# Surrogate-model predictions (not first-principles results)

CuIn3Sb2I2 (space group P-4m2, No. 115), (114) surface
functional: ML-DFT (r2SCAN)
E_ads(H) from r2SCAN: 0.17 eV

chromium manganese carbide (Cr2MnC) (space group P63/mmc, No. 194), (10-10) surface
functional: ML-BEEF-vdW, on RPBE's structures
energy of adsorption E_ad of oxygen at the BEEF-vdW level: -1.45 eV

silver zinc chromium sulfide (AgZnCr4S8) (space group F-43m, No. 216), (100) surface
functional: ML-RPBE
RPBE adsorption energy of H: -0.18 eV

ThP2Cu (space group P21/c, No. 14), (10-1) surface
functional: an ML model of the study of adsorption in HSE06 (starting from r²SCAN+rVV10's structures)
C adsorption energy (HSE06): 3.43 eV